Surrogate-model predictions

According to surrogate HSE06, Hf(i) in charge state +2 in ZnTe (space group F-43m) (zinc-blende) has a migration barrier of 1.43 eV.